Bi4Ag2Fr3 (space group C2/m)
functional: ML-r2SCAN+rVV10
imaginary part of the interband dielectric function at 5 eV: 5.03